* ruthenium platinum boride (Ru15PtB24) (P3m1, #156), (0001) facet: ML-r2SCAN DFT-r2SCAN adsorption energy of atomic hydrogen -0.57 eV
* lutetium gallium silicide (LuGa2Si2) (I4/mmm, #139), (103) facet: an ML model of the study of adsorption in HSE06 (starting from r2SCAN's structures) H adsorption energy (HSE06) -0.16 eV
* zinc nickel selenide (ZnNiSe2) (Pmm2, #25), (111) facet: ML-RPBE O adsorption energy (RPBE) 1.74 eV
* CuSn intermetallic (P63/mmc, #194), (10-10) facet: ML-RPBE H adsorption energy (RPBE) 0.17 eV
* Ga5 Ge15 Ir12 Pt8(310) surface (Pm-3m, #221): ML-r2SCAN r²SCAN adsorption energy of OH -0.50 eV
* Y2ZnSn intermetallic (P21/m, #11), (100) facet: an ML model of the study of adsorption in HSE06 (starting from r2SCAN's structures) H adsorption energy (HSE06) -0.53 eV
* titanium gallium carbide (Ti2GaC) (P63/mmc, #194), (0001) facet: ML-r2SCAN DFT-r2SCAN adsorption energy of atomic hydrogen -1.60 eV
* F1 O4 Sc1 Te1(001) surface (C2/m, #12): an ML model of the study of adsorption in HSE06+D4 (starting from r2SCAN's structures) CO adsorption energy (HSE06+D4) -0.55 eV
* La11 Rh8 Se8(001) surface (P-4, #81): ML-r2SCAN DFT-r2SCAN adsorption energy of atomic hydrogen -0.61 eV
* CuAuS (Cmcm), (011) surface: ML-RPBE O adsorption energy (RPBE) 2.08 eV
* calcium gadolinium indium oxide (CaGdInO4) (Pca21, #29), (100) facet: an ML model of the study of adsorption in HSE06 (starting from r2SCAN's structures) F adsorption energy (HSE06) 0.67 eV
* Rb3YBr6 (C2), (10-1) surface: an ML model of the study of adsorption in HSE06 (starting from r2SCAN+rVV10's structures) ΔE_ads(CO) at the HSE06 level -0.16 eV
* strontium beryllium sulfide (SrBe3S4) (P-62c, #190), (10-10) facet: an ML model of the study of adsorption in HSE06 (starting from r2SCAN's structures) F adsorption energy (HSE06) -0.14 eV
* B3InS6 (R3m), (11-20) surface: ML-r2SCAN DFT-r2SCAN adsorption energy of atomic fluorine -0.26 eV
* Au2 Ge1 S1(010) surface (Pbca, #61): an ML model of the study of adsorption in HSE06+D4 (starting from r2SCAN+rVV10's structures) CO adsorption energy (HSE06+D4) -0.40 eV
* Ca2Pd5Au2Bi intermetallic (P4/mbm, #127), (221) facet: an ML model of the study of adsorption in HSE06 (starting from r2SCAN's structures) H adsorption energy (HSE06) -0.57 eV